Estimates, from a fitted model

# ML-estimated band-gap energy [electronvolts]; ML-estimated static relative permittivity
SrPrKS3 | 3.55 11
VSb$_{3}$As$_{6}$O$_{25}$ | 3.20 9
I-42m Cu$_{2.7}$AsAu$_{0.3}$Se$_{4}$ | 0.60 15
Mg$_{2}$P$_{3}$As | 1.72 11
Co$_{1.46}$V$_{1.54}$O$_{4}$ | 1.26 16
Cd0.1TeHg0.9 | 0.15 20
Cu$_{1.85}$Zn$_{0.825}$V$_{0.275}$HfS$_{4.1}$ | 1.90 10
Lu$_{0.11}$Yb$_{0.89}$VO$_{4}$ | 3.76 12